compound, theory, remark, density [g/cm³]
amorphous Ge23Te70Se7, ML-r2SCAN+rVV10, a learned potential made the glass, 5.32
amorphous Sb34S52Te14, ML-r2SCAN+rVV10, a learned potential made the glass, 4.39
amorphous Ge53As31Te16, ML-r2SCAN+rVV10, a learned potential made the glass, 5.26
amorphous 80SiO2–14.3B2O3–5.7GeO2 (mol%), ML-r2SCAN+rVV10, a learned potential made the glass, 2.19